These calculated values have been blurred a little, so none is exact

Task: estimate the approximate HSE06 result for the (v_Ga–O_N) defect complex in gallium nitride.
Answer: pairing energy for Fermi energy at the valence band edge (positive means attraction) 0.43 eV

Task: estimate the approximate HSE06 result for N on C's site next to N on C's site in 3C-SiC in F-43m.
Answer: pairing energy for (N_C–N_C)^{••} from N_C^{•} + N_C^{•} (positive means attraction) -0.16 eV

Task: estimate the approximate HSE06 result for the (Si_Al–Mg_Al) defect complex in theta-alumina.
Answer: pairing energy for (Mg_Al–Si_Al)′′ from Mg_Al′ + Si_Al′ (positive means attraction) 0.28 eV

Q: What does approximate HSE06 give for Al on Zr's site next to C on O's site in HfZrO4 in Pc (an ordered alloy) (remark: the host may rearrange around Al_Zr–C_O(+5); Al_Zr–C_O(+5) may not be converged; the host may rearrange around C_O(+6); C_O(+6) may not be converged)?
A: The pairing energy for (Al_Zr–C_O)^{•••••} from Al_Zr′ + C_O^{••••••} (positive means attraction) is 2.23 eV.

Q: What does approximate HSE06 give for F on S's site next to Ti on Mo's site in 2H-MoS2 in P63/mmc?
A: The pairing energy for (F_S–Ti_Mo)^{×} from F_S^{•} + Ti_Mo′ (positive means attraction) is 1.4 eV.

Task: estimate the approximate HSE06 result for the (Ta_Hf–La_Hf) defect complex in monoclinic hafnium oxide in P21/c, no. 14 (remark: the host may rearrange around La_Hf–Ta_Hf(+2); the host may rearrange around La_Hf(+2)).
Answer: pairing energy for Fermi level at the host's own trapped hole's level (positive means attraction) 0.17 eV

Task: estimate the approximate HSE06 result for Pt on Si's site next to interstitial Li in diamond cubic Si in Fd-3m.
Answer: pairing energy for (Pt_Si–Li_i)^{×} from Pt_Si′ + Li_i^{•} (positive means attraction) 1.06 eV

Task: estimate the approximate HSE06 result for the (O_i–Zr_Ga) defect complex in monoclinic gallium oxide.
Answer: pairing energy for (Zr_Ga–O_i)^{•} from Zr_Ga^{•} + O_i^{×} (positive means attraction) 0.65 eV

Task: estimate the approximate HSE06 result for the (Sr_Zr–F_O) defect complex in monoclinic zirconia in P21/c, no. 14.
Answer: pairing energy for (F_O–Sr_Zr)′ from F_O^{•} + Sr_Zr′′ (positive means attraction) 0.88 eV